{"compound": "ScRh2Sn", "space_group": "I4/mmm, tetragonal", "method": "ML-r2SCAN", "bulk/shear modulus ratio": 2.13}
{"compound": "Zr6SeCo11", "space_group": "Cm", "method": "ML-r²SCAN+U", "bulk/shear modulus ratio": 2.42}
{"compound": "Ba3CaSe2O9", "space_group": "P-3m1", "method": "ML-r2SCAN", "bulk/shear modulus ratio": 1.65}
{"compound": "HgAsP", "space_group": "P-1, triclinic", "method": "ML-r²SCAN+rVV10", "bulk/shear modulus ratio": 2.45}
{"compound": "Ca3Sn2VO9", "space_group": "P2_1/c, monoclinic", "method": "ML-r²SCAN+U", "bulk/shear modulus ratio": 1.83}
{"compound": "SrV6In6", "space_group": "Immm, orthorhombic", "method": "ML-r2SCAN", "bulk/shear modulus ratio": 1.47}
{"compound": "Ni2SnP", "space_group": "Pmmn", "method": "ML-r2SCAN", "bulk/shear modulus ratio": 2.56}
{"compound": "Er2NiGe2", "space_group": "P4/mbm, tetragonal", "method": "ML-r2SCAN", "bulk/shear modulus ratio": 1.66}
{"compound": "CoAl6Sn2", "space_group": "P-62m", "method": "ML-r2SCAN", "bulk/shear modulus ratio": 2.20}
{"compound": "YIr", "space_group": "Cmcm", "method": "ML-r2SCAN", "bulk/shear modulus ratio": 3.00}
{"compound": "Np12CrBi4Te4", "space_group": "R-3m, rhombohedral", "method": "ML-r2SCAN", "bulk/shear modulus ratio": 1.73}
{"compound": "Li12Ca4Al6PdPt3", "space_group": "Cmm2, orthorhombic", "method": "ML-r2SCAN", "bulk/shear modulus ratio": 1.79}
{"compound": "Pd4VRh5Sn5", "space_group": "R3m", "method": "ML-r2SCAN", "bulk/shear modulus ratio": 3.95}
{"compound": "Mg6Zr5Ni2Rh4", "space_group": "Pc", "method": "ML-r2SCAN", "bulk/shear modulus ratio": 2.89}
{"compound": "MgZn2Ga4Au10", "space_group": "P-1", "method": "ML-r2SCAN", "bulk/shear modulus ratio": 4.90}
{"compound": "La2PtGa", "space_group": "Fm-3m, cubic", "method": "ML-r2SCAN", "bulk/shear modulus ratio": 4.47}